| crystal | symmetry | case | functional | remark | result |
|---|---|---|---|---|---|
| copper(001) on Sr-terminated strontium hafnate (101) (orthorhombic perovskite structure) | - | - | ML-r2SCAN+rVV10 with HSE06 band edges | - | n-type SBH 2.40 eV |
| RbTe4 | P21/c | - | ML-r2SCAN+rVV10 | - | shear modulus 8.0 GPa |
| NiIn2Te4 | P21/c | - | ML-r2SCAN+rVV10 | - | shear modulus 14.0 GPa |
| thallium(0001) on lithium gallate (010) (β-NaFeO2 structure) | - | - | ML-r2SCAN+rVV10 | this method failed a lab check | interfacial work of separation 0.63 J m-2 |
| zirconia/antimony interface, interfacial oxygen 2 nm⁻² | - | - | ML-r2SCAN | a learned potential made the glass; this method failed a lab check | Φ_m,eff 4.70 eV |
| amorphous Si47Y36Mg17 oxide | - | - | ML-r2SCAN | a learned potential made the glass | estimated bandgap with tail states 4.57 eV |
| Sr2MgSe3 | Cmc21 | - | ML-r2SCAN+rVV10 | - | formation energy -1.98 eV atom⁻¹ |
| Ba7CoTi12O32 | Cm | - | ML-HSE06+D3 | - | formation energy -3.23 eV atom⁻¹ |
| BeSiP2 | I-42d | at 300 K | ML-r2SCAN | - | isotopically pure lattice thermal conductivity 134 W/m-K |
| Sr2Ca6Pd | C2 | - | ML-r2SCAN | - | estimated band-gap energy 0.00 eV |
| ScMg2Ga3 | P4/mmm | (001) surface | an ML model of the study of adsorption in HSE06 (starting from r2SCAN+rVV10's structures) | - | energy of sulfur adsorption with the Heyd–Scuseria–Ernzerhof (HSE06) functional -2.15 eV |
| platinum monogermanide (101) (Pnma) on a zinc metastannate (11-20) (R3c) substrate | - | - | ML-r2SCAN+rVV10 with HSE06 band edges | this method failed a lab check | n-type SBH 0.25 eV |
| amorphous Ge30As20Te50 | - | - | ML-r2SCAN+D3 | a learned potential made the glass | estimated band gap E_g excluding band-tail states 0.98 eV |
| a-SiO2/(Sn,Zr)O_x/a-HfO2 (Sn:Zr = 50:50 in the interlayer) | - | - | ML-r2SCAN | a learned potential made the glass; this method failed a lab check; the HfO2 is largely crystalline | ΔV_T -0.101 V |
| Co9Hg3P16O24F24 | C2/c | - | ML-HSE06 | - | electronic contribution to the dielectric constant 2.54 |
| amorphous Ge3Sb64Se33 | - | - | ML-r2SCAN+rVV10 | a learned potential made the glass | mass density 5.70 g/cm3 |